A fitted model's guesses for materials that may not exist (not calculations).

Crystal	Theory	Remark	Result
GaN/a-Al<sub>0.5</sub>P<sub>0.5</sub>O<sub>1.71</sub>Ge<sub>0.19</sub> interface	ML-r2SCAN with hybrid band edges	a learned potential made the glass; this method failed a lab check	conduction-edge offset (Al<sub>0.5</sub>P<sub>0.5</sub>O<sub>1.71</sub>Ge<sub>0.19</sub> minus GaN) 3.53 eV
AlAs(110)/ScPd<sub>2</sub>Ga interface	ML-r2SCAN	-	interfacial energy 0.52 J/m2
Sc<sub>2</sub>O<sub>3</sub>(110)/Pd(111) interface	ML-r2SCAN+rVV10 with HSE06 band edges	-	n-type Schottky barrier height 2.98 eV
BAs(110)/Cu(111) interface	ML-r2SCAN+rVV10 with HSE06 band edges	-	n-type Schottky barrier height 1.46 eV